Within ML-DD-r²SCANH with spin-orbit coupling, O19Sr4Ta6 (space group I23, cubic) is found to have an estimated band gap of 4.76 eV.
Within ML-r2SCAN, a BaNdZn22(10-1) slab (space group C2/m, monoclinic) is found to have a work function of 3.60 eV.
CaMgGe2Se6 (space group R3) was studied in ML-r²SCAN and r²SCAN+rVV10, where its electronic permittivity equals 6.76.
Within ML-r²SCAN+rVV10 with HSE06 band edges, the rhombohedral HgIn(10-14)/tetragonal BaO2(110) contact (remark: this method failed a lab check) is found to have an electron barrier of 1.21 eV.
A Ge-on-Sn antisite defect in AgGeP3Sn (space group Cm, monoclinic) (growth conditions giving the lowest defect formation energy) was studied in ML-r²SCAN with HSE06 band edges (remark: further charges may be stable), where its formation energy with Fermi level in mid gap equals 0.04 eV.
Within ML-HSE06, a Sm dopant on an Ag site in AgCaS3Sc (space group P21/m, monoclinic) (remark: further charges may be stable; 4f levels left out) is found to have a transition level above valence band (+1/0) of 1.48 eV.
Cs2BaEuW2F12 (space group Pmm2) was studied in ML-HSE06, where its estimated band gap equals 1.66 eV.
Within ML-r²SCAN+rVV10, amorphous Ge19Se65Ta16 (remark: a learned potential made the glass) is found to have a density of 5.35 g/cm³.
a C5CoMo4(100) slab (space group I4/m, tetragonal) was studied in ML-r2SCAN, where its work function equals 4.41 eV.
Within an ML model of a dielectric-dependent hybrid + spin-orbit coupling, the junction between KNbO3 and Ag0.5Na0.5NbO3 (substrate: SrTiO3(001)) (remark: this method failed a lab check) is found to have a hole barrier from the first layer into the second of -0.77 eV.
Within ML-HSE06, calcium lanthanum sulfide (space group Imm2, orthorhombic) is found to have an estimated band gap of 2.13 eV.
ordered FrSn0.5Ge2.5 (space group I4/mcm, tetragonal) was studied in ML-r²SCAN+rVV10, where its mean lattice thermal conductivity with one isotope of each element at 300 K by the Boltzmann equation in r2SCAN equals 0.70 W/(m K).